Estimates for ideal, clean interfaces

At the ML-estimated r2SCAN+rVV10 level, R-3m BaGeF6(01-12) on Aea2 Si2CN4(100) shows an ideal work of separation of 0.7 J/m^2.

At the ML-estimated r2SCAN+rVV10 level, Fd-3m PrMg2(100) on Fm-3m LiH(100) (remark: this method failed a lab check: work of separation) shows an ideal work of separation of 0.7 J/m^2.

According to ML-estimated r2SCAN+rVV10, LaCuOSe(100) covered by In6S7(100) has an ideal work of separation of 1.1 J/m^2.

According to ML-estimated r2SCAN+rVV10, I4/mcm Ir3Si(101) on C2/m NbAs2(001) has an ideal work of separation of 3.9 J/m^2.

According to ML-estimated r2SCAN+rVV10, MoB2(10-11) covered by Y5Si3(10-10) has an ideal work of separation of 4 J/m^2.

At the ML-estimated r2SCAN+rVV10 level, TiSi(001) covered by ThIr5(10-10) shows an ideal work of separation of 4.3 J/m^2.

At the ML-estimated r2SCAN+rVV10 level, RuAl(110) on ThO2(111) (fluorite structure) (remark: this method failed a lab check: a work of adhesion's change between two substrates) shows an ideal work of separation of 1.3 J/m^2.

At the ML-estimated r2SCAN+rVV10 level, Im-3m Fe(100) on F-43m InAs(110) (remark: this method failed a lab check: work of separation) shows an ideal work of separation of 2 J/m^2.

According to ML-estimated r2SCAN+rVV10, Y2BiO2(001) covered by ErMg(111) has an ideal work of separation of 2.5 J/m^2.

At the ML-estimated r2SCAN+rVV10 level, ThSe2(100) covered by TmTl(110) (remark: this method failed a lab check: work of separation) shows an ideal work of separation of 1.3 J/m^2.

According to ML-estimated r2SCAN+rVV10, Fdd2 Y3Ge5(010) on Fm-3m LaS(100) has an ideal work of separation of 1.2 J/m^2.

At the ML-estimated r2SCAN+rVV10 level, Rb2O(110) covered by RuB2(001) (remark: this method failed a lab check: work of separation) shows an ideal work of separation of 1.7 J/m^2.

At the ML-estimated r2SCAN+rVV10 level, P6/mmm BaAg5(10-10) on Pnnm PtGe2(010) shows an ideal work of separation of 2 J/m^2.

At the ML-estimated r2SCAN+rVV10 level, Pd3Te2(110) covered by YGe(010) shows an ideal work of separation of 2.4 J/m^2.

According to ML-estimated r2SCAN+rVV10, InI(010) covered by WC(10-10) (remark: this method failed a lab check: work of separation) has an ideal work of separation of 0.8 J/m^2.

At the ML-estimated r2SCAN+rVV10 level, NaInS2(10-11) covered by YH2(111) (remark: this method failed a lab check: work of separation) shows an ideal work of separation of 1 J/m^2.